Compound, Symmetry, System, Method, Remark, "Defect's formation energy in mid-gap, under the growth that favours it [eV]"
ordered Sb2Se1.5S1.5, Pmc21, carbon interstitial defect (C_{i}), "an ML model of the study of a defect (r2SCAN+rVV10, against HSE06's band edges)", further charges may be stable, 2.57